Properties predicted by machine learning (not calculations):

Calculations on the strontium silver iridium fluoride SrAgIrF₆ (space group #2) with ML-DFT-r2SCAN (remark: without LO-TO splitting) yield a top optical phonon of 539 cm⁻¹.

Calculations on the Ba1 Hf2 Ni4 O30 V8 (110) surface (space group #55) (from the bulk band edges) with ML-r2SCAN+U yield an ionization potential of 7.5 eV.

Calculations on Pt(111) in contact with OsB₂(210) with ML-r2SCAN+rVV10 (remark: this method failed a lab check) yield a work of separation of 3.7 J/m².

Calculations on Ge1 S3 Se1 Si1 (space group #155) (T = 300 K) with ML-r2SCAN+rVV10 yield an isotopically pure lattice thermal conductivity of 4 W/(m K).

With ML-HSE06 + spin-orbit coupling, we obtain for Al0.1875Ga0.8125P0.875Sb0.125/AlAs on In0.25Al0.75As(001) (remark: this method failed a lab check) a hole barrier from the first layer into the second of 0.4 eV.

Calculations on the interface between VZn₃ and β-Ga₂O₃(100) with ML-r2SCAN with HSE06 band edges (remark: this method failed a lab check) yield an electron barrier of 0.5 eV.

With ML-DFT-r2SCAN, we obtain for the potassium vanadium selenide KV₆Se₈ (space group #10) a shear modulus of 35 GPa.

With ML-r2SCAN+rVV10, we obtain for the potassium copper selenide K₃CuSe₂ (space group #167) a shear modulus of 7 GPa.

With ML-DFT-r2SCAN, we obtain for Ta and W on each other's sites in HfTaW₄ intermetallic (space group #216) (charge: 0) an energy to exchange two nearby atoms of 0.0 eV.

With ML-DFT-r2SCAN, we obtain for the (110) surface of SrLaTi2O6 (space group F222) a work function of 2.5 eV.

Calculations on Al6 B1 Pt6 Sr1 (space group #62) with ML-DFT-r2SCAN yield a resistivity at 300 K of 28 μΩ cm.

With ML-DFT-r2SCAN, we obtain for LiCeB10 (space group P4/mmm) a predicted band gap of 0.0 eV.

Calculations on orthorhombic Zn₂SnO₄(010) [spinel (110)] grown on cubic AlP(100) with ML-r2SCAN+rVV10 with HSE06 band edges yield a valence offset (film less substrate) of -1.6 eV.

With ML-DFT-r2SCAN, we obtain for ScMnNi₄ intermetallic (space group #115) a predicted band gap of 0.0 eV.

With ML-r2SCAN+rVV10 with HSE06 band edges, we obtain for an indium-on-cadmium antisite defect (InCd) in cadmium indium telluride CdIn₂Te₄ (space group #82) (Δμ at the growth limit of lowest defect ΔHf) (remark: further charges may be stable) a formation energy with Fermi level in mid gap of 0.0 eV.

With ML-r2SCAN with HSE06 band edges, we obtain for the interface between Ni₄B₃ and AlP(110) (remark: this method failed a lab check) an electron barrier of 0.7 eV.